Compound, Space group, Case, Method, Remark, Result
tetragonal KNiVS4, "P4_2/mnm, No. 136", Cu interstitial (Cu_i), ML-hybrid DFT (HSE06), further charges may be stable, E(0/-1) - E_VBM 2.07 eV
amorphous Si72B15Y13 oxide, -, -, ML-r2SCAN with HSE06's shift, a learned potential made the glass; this method failed a lab check, predicted optical band gap E_g from the Tauc plot 6.81 eV
rhombohedral ZnCdTeSe, "R3m, No. 160", H interstitial (H_i), ML-hybrid DFT (HSE06), further charges may be stable, E(+1/0) - E_VBM 1.06 eV
GaAl3O6, R-3, S on O's site, ML-r2SCAN with HSE06 band edges, further charges may be stable, E(+1/0) - E_VBM 1.84 eV
"InP/Mg0.5625Hg0.4375Se, strained to AlP0.25Sb0.75 (001)", -, -, ML-HSE06 with spin–orbit coupling, this method failed a lab check, VBM of InP relative to Hg0.4375Mg0.5625Se 0.49 eV
Ca3PN(100)/SrV2O6(100) interface, -, -, ML-r2SCAN+rVV10 with HSE06 band edges, -, VBM of Ca3PN relative to SrV2O6 3.57 eV
rhombohedral Na3Ce3ScS8, "R-3m, No. 166", -, ML-hybrid DFT (HSE06), -, predicted energy band gap 0.05 eV
BeO(11-20)/BaAu2P4(111) interface, -, -, ML-r2SCAN+rVV10 with HSE06 band edges, -, VBM of BeO relative to BaAu2P4 -4.49 eV
Tl(0001)/Al2O3(0001) (corundum structure), -, -, ML-r2SCAN+rVV10 with HSE06 band edges, -, n-type SBH 4.79 eV
orthorhombic Sr2ZnSe3, "Pnma, No. 62", -, ML-r2SCAN and r2SCAN+rVV10, -, low-frequency dielectric constant 12.0
hexagonal Na5AgAs2, "P6_3/mmc, No. 194", -, ML-r2SCAN+rVV10, -, effective mass of holes 1.38 m_0
orthorhombic BaNa2O2, "C222_1, No. 20", K on the Ba site (K_Ba), ML-r2SCAN with HSE06 band edges, further charges may be stable, E(0/-1) - E_VBM 0.91 eV
monolayer PtS2 on Cd(0001), -, -, ML-r2SCAN+rVV10 with HSE06 band edges, this method failed a lab check, n-type SBH 0.62 eV
YBO3, Pnma, -, ML-DFT (r2SCAN), -, effective mass of holes 2.04 m_0
HfTiMoAl, F-43m, -, ML-DFT (r2SCAN), -, E_f -0.26 eV/atom
orthorhombic Ta6VRh5, "Cmmm, No. 65", -, ML-DFT (r2SCAN), -, Drude plasma energy ħΩ_p 4.83 eV
cubic TmFeRh2(210), "Fm-3m, No. 225", -, ML-DFT (r2SCAN), -, electron work function 3.59 eV
cubic Rb2LiCrF6, "Fm-3m, No. 225", -, ML-r2SCAN+U, without LO-TO splitting, maximum zone-center phonon frequency (no LO-TO splitting) 542 cm-1
orthorhombic Th2CrGe4W, "Pmmn, No. 59", -, ML-r2SCAN+rVV10, -, bulk modulus B 123 GPa
trigonal HfGa4C4, "P-3m1, No. 164", -, ML-PBEsol with spin–orbit coupling, -, resistivity ρ at 300 K 68 uOhm cm
Fe(110) on MgO(001) (rock salt structure), -, -, ML-r2SCAN+rVV10, this method failed a lab check, W_sep 0.95 J/m²
rhombohedral Ti9Zn2Ir6, "R-3m, No. 166", -, "ML-r2SCAN+rVV10, from the Fermi surface", -, average plasma frequency ω_p 2.37 eV
"In0.5625Al0.1875Ga0.25As/In0.8125Al0.1875As0.3125P0.6875, strained to InP (001)", -, -, ML-HSE06 with spin–orbit coupling, this method failed a lab check, VBM of In0.5625Al0.1875Ga0.25As relative to In0.8125Al0.1875As0.3125P0.6875 0.28 eV
GaNb electrode on HfO2, -, -, ML-DFT (r2SCAN), a learned potential made the glass; this method failed a lab check, "effective gate work function φ_m,eff 4.00 eV"